## TiNi9Sb2(112) in P4/mmm
ML-GGA-PBEsol results
WF: 4.77 eV

## FeRhCu5 in P4/mmm
ML-r²SCAN results
ΔH_f: 0.07 eV atom⁻¹